Estimated by a model fitted to DFT

According to ML-estimated HSE06, a nearest-neighbor W_Hf–Li_i pair in monoclinic HfO2 has a binding energy (positive if they attract) (W_Hf(-1) + Li_i(-1) → W_Hf–Li_i(-2)) of 1.1 eV.
At the estimated HSE06 level, a nearest-neighbor In_Zr–Nb_Zr pair in monoclinic ZrO2 shows a binding energy (positive if they attract) (In_Zr(-1) + Nb_Zr(0) → In_Zr–Nb_Zr(-1)) of 0.07 eV.
At the estimated HSE06 level, a nearest-neighbor Be_Si–Na_i pair in 4H-SiC shows a binding energy (positive if they attract) (Be_Si(-2) + Na_i(+1) → Be_Si–Na_i(-1)) of 1.7 eV.